Provenance: each value below was estimated by a machine-learned model emulating the named method, and none was calculated or measured. Some random noise has been added.

Question: For a single Zr interstitial placed at the Bi (arsenic type)-on-Si(111) interface (remark: an idealized interface), what is the solute segregation energy (energy with the dopant at its preferred interface site less that with it in the semiconductor) in surrogate r2SCAN meta-GGA? Answer: -1.5 eV.
Property: segregation energy per dopant atom; system: an interface between MoIr and SiGe(100) containing one Sc atom in an interstitial position (remark: an idealized interface); surrogate r2SCAN meta-GGA value: about -3.4 eV.
Note that the surrogate r2SCAN meta-GGA segregation energy (best interface site versus semiconductor bulk, negative values favour pile-up) for Mg on a host lattice site located at the Si(110)/ScGe boundary (remark: an idealized interface) is about -3.9 eV.
Applied to TiGa3 on Si(100) with Be on a host lattice site at the interface (remark: an idealized interface), surrogate r2SCAN meta-GGA gives the best-site segregation energy (interface minus semiconductor interior) as about -2.5 eV.
Next is Au on Si(110) with Sb on a host lattice site at the interface (remark: an idealized interface), where surrogate r2SCAN meta-GGA puts the energy of segregation (dopant at the optimal interface site minus dopant in the semiconductor) at -0.7 eV.
